amorphous Sc46Al35Si19 oxide
functional: an ML model of a learned potential
density: 3.2 g/cm³

a-SiYAlOx (Si:Y:Al = 60:31:9)
functional: ML-hybrid DFT (HSE06)
remark: a learned potential made the glass
predicted gap with tail states: 5.8 eV

a-Ag–Ge–Te (69 at.% Ag, 4 at.% Ge and 27 at.% Te)
functional: ML-r2SCAN+rVV10
remark: a learned potential made the glass
formation energy: 0.0 eV/atom

HfY2N3 [P-3m1]
functional: ML-DFT (r2SCAN)
resistivity at 300 K: 16 μΩ cm

a-SiMgAlOx (Si:Mg:Al = 69:17:14)
functional: ML-DFT (r2SCAN)
remark: a learned potential made the glass
predicted gap with tail states: 4.6 eV

Al15Ba2Na2(01-15) surface [R-3m]
functional: ML-DFT (r2SCAN)
surface energy: 0.7 J/m²

NaCl(100)/La2Si2O7(011) heterostructure
functional: ML-r2SCAN+rVV10 with HSE06 band edges
valence offset (film less substrate): -0.7 eV

Zn8HgMg23O32 [P-42m]
functional: ML-HSEsol
formation energy: -2.4 eV per atom

a-La-Hf-O-N (cation ratio La:Hf = 61:39, N/(N+O) = 0.1)
functional: ML-DFT (r2SCAN)
remark: a learned potential made the glass
static dielectric constant: 24

Ir3Zr2Ca(1 0 0) surface [P4/mmm]
functional: ML-DFT (r2SCAN)
surface energy: 1.8 J/m²

Rh3Sr2As3(20-21) surface [P3m1]
functional: ML-DFT (r2SCAN)
surface energy: 0.9 J/m²

stack of two TaNiTe3 monolayers
functional: ML-r2SCAN+rVV10
remark: this method failed a lab check
work of separation: 0.35 J/m²

Ni4Cu11Co3Al3 [Pmmm]
functional: ML-DFT (r2SCAN)
bulk modulus: 171 GPa

Bi2WF10Te2 [C2/c]
functional: ML-r2SCAN+rVV10
remark: without LO-TO splitting
highest zone-center phonon frequency: 570 cm⁻¹

ZrN in contact with Si(001), with interfacial Sb
functional: ML-r2SCAN with HSE06 band edges
remark: this method failed a lab check
electron barrier: 0.4 eV

Bi8Sc3CsTe9O4 [P-3m1]
functional: ML-DFT (r2SCAN)
shear modulus: 12 GPa

ZrN in contact with In2AsP(001)
functional: ML-DFT (r2SCAN)
interface energy: 1.3 J/m²

Ni9NbY2 [P4/mmm]
functional: ML-PBEsol + SOC
resistivity at 300 K: 22 μΩ cm

K2Cs2GeO4 [P2_1], neutral O monovacancy, O-rich growth conditions
functional: ML-r2SCAN+rVV10
formation energy: 4.1 eV

PdMoTh(1 0 1) surface [Imma]
functional: ML-DFT (r2SCAN)
work function: 2.8 eV

Bi4Se3(0001) deposited on tetragonal ZrO2(001), coincidence cell 2
functional: ML-r2SCAN+rVV10
remark: this method failed a lab check
work of separation: 0.3 J/m²

columbium [Im-3m], isolated Zn solute atom
functional: ML-DFT (r2SCAN)
heat of solution from its element: -0.1 eV

K2Zn5P2N2 [Cmcm], Zn vacancy
functional: ML-r2SCAN with HSE06 band edges
remark: further charges may be stable
transition level above valence band (+1/0): 0.2 eV

MgBiIO6 [P4_2nm]
functional: ML-DFT (r2SCAN)
predicted band gap: 2.0 eV